Estimates, from a fitted model

# ML-estimated bandgap [electron-volts]; ML-estimated thermal conductivity [W/(m K)]; ML-estimated characteristic Debye temperature [K]
Bi9S5.76N0.24O7.5: 1.42 1.0 205
Tl0.2K0.8TaS3: 1.29 0.9 212
Ag0.1K0.9LaS2: 3.28 1.4 252
CsHf0.7W1.3O6: 3.57 1.7 290
Sr2FeBr2O2 (I4/mmm): 2.50 2.4 254
Cs2LiCuSe4 (I-42d): 1.27 0.57 157
Na2Zn2Cd2Se5: 2.31 1.1 201
Mg(AsO3)2: 5.14 12 622